{"formula": "C22H40N6CuO2", "sg": "P-1, triclinic", "xc": "ML-r²SCAN+rVV10", "distance to the next valence band of its spin [eV]": 0.665}
{"formula": "LiPbCoO4", "sg": "Imma", "xc": "ML-r²SCAN+U", "distance to the next valence band of its spin [eV]": 0.008}